Estimates, from a fitted model

# ML-estimated enthalpy of formation [eV/at.]; ML-estimated Debye temperature [K]; ML-estimated bulk modulus B [gigapascals]; ML-estimated highest phonon frequency [wavenumbers]; ML-estimated average atomic volume [Å³]
Yb3SiP3O14 -3.24, 500, 130, 1168, 11.69
Pd6Sn7Yb3 -0.76, 190, 90, 197, 21.4
BrF2KO2 -1.14, 210, 16, 745, 17.35
Cl12N2Na3Sc5 -2.25, 270, 31, 544, 22.6
Au2Cl7NSr2 -1.42, 150, 24, 716, 26.0
N5NdSr2Zr2 -1.61, 470, 140, 660, 15.34
MgTeSO6 -1.80, 360, 46, 1185, 13.07
gadolinium ditelluride -1.35, 200, 60, 157, 29.3